Formula; Space group; System; Method; Remark; Result
YPb3 on top of 3C-SiC (001); -; -; ML-r2SCAN with HSE06 band edges; this method failed a lab check; n-SBH 0.33 eV
FrRbSiTe3; P-1, No. 2; -; ML-r2SCAN+rVV10; -; bulk elastic modulus 12.4 GPa
film of LaSeF (10-10) (P63/mmc) on Bi4Si3O12 (110) (I-43d); -; -; ML-r2SCAN+rVV10 with HSE06 band edges; -; VBO (film relative to the substrate) 1.69 eV
a-Ti0.9In0.1O1.42N0.35 on top of GaN; -; -; ML-r2SCAN with hybrid band edges; "a learned potential made the glass; this method failed a lab check"; conduction band offset (CBO, the insulator minus the semiconductor) 0.17 eV
Ti7NbSb8O32; C2, No. 5; -; ML-r²SCAN; -; predicted energy band gap 0.04 eV
SrGa9CoNi3; I4/mmm; -; ML-r²SCAN; -; ħω_p 4.39 eV
Sr3Cu2Cd2As4; P-3m1, No. 164; (0001) surface; ML-r²SCAN; -; γ_surf 0.51 J/m^2
GdIn2O4; C2/m, No. 12; (31-2) surface; ML-r²SCAN; -; E_vac − E_VBM 5.05 eV
GaSb0.8125P0.1875/In0.6875Al0.25Ga0.0625As0.9375P0.0625 heterostructure, pseudomorphic on InP(110); -; -; ML-HSE06 + SOC; this method failed a lab check; CBO (second layer relative to the first layer) -0.51 eV
SrGeN2; I-42d, No. 122; neutral Ge vacancy (VGe), under germanium-rich conditions; ML-r²SCAN; -; energy of formation 5.69 eV
Mn2Se3; Cm, No. 8; -; ML-r2SCAN+rVV10; -; predicted energy band gap 0.00 eV
Al4Ge3As2P6; P-1; -; ML-HSE06+D3; without LO-TO splitting; highest phonon wavenumber at q = 0 (without LO–TO splitting) 465 cm⁻¹
Ni3Sn-type Ni3In; -; (10-13) surface; ML-r2SCAN+rVV10; -; γ_surf 1.85 J/m^2
P63/mmc Ho(10-10) on F-43m ZnS(110); -; -; ML-r2SCAN+rVV10 with HSE06 band edges; "this method failed a lab check; 4f levels left out"; n-SBH 1.05 eV
Ca4Ag2N; Pnma, No. 62; -; ML-r2SCAN+D4; -; rigidity modulus 19.3 GPa
Te in Cu at 750 K; -; -; ML-r²SCAN; -; grain-boundary segregation free energy ΔG_seg -0.92 eV
LaScO3; I-4, No. 82; -; ML-HSE; without LO-TO splitting; highest phonon wavenumber at q = 0 (without LO–TO splitting) 655 cm⁻¹
ordered NbIn0.5Al0.5; P4/mmm, No. 123; (102) surface; ML-r²SCAN; -; WF 4.40 eV
amorphous Zn88In9Sn3 oxide; -; -; ML-r2SCAN+rVV10; a learned potential made the glass; formation energy per atom (E_form) -1.56 eV per atom
glassy hafnium germanium oxide (Hf0.61Ge0.39O2); -; -; ML-r2SCAN+rVV10; a learned potential made the glass; Young's modulus E 112 GPa
monolayer PdSe2 on Mg(0001); -; -; ML-r2SCAN+rVV10 with HSE06 band edges; this method failed a lab check; n-SBH 0.91 eV
Nb2Pt3; Immm, No. 71; -; ML-PBEsol + SOC; -; room-temperature resistivity 17.2 uOhm cm
Sr2MnTe3; Pnma, No. 62; neutral Mn vacancy (VMn), under manganese-rich conditions; ML-r2SCAN+rVV10; -; energy of formation 2.27 eV
Ru (0001)/ZnTiO3 (0001) interface; -; -; ML-r2SCAN+rVV10 with HSE06 band edges; -; n-SBH 1.81 eV